Surrogate-model predictions

At the estimated HSE06 level, a complex of an extra, interstitial C atom and a N interstitial in bixbyite In2O3 (remark: shallow levels aren't counted) shows a thermodynamic charge transition level (+5/+3) from the valence band of 0.29 eV.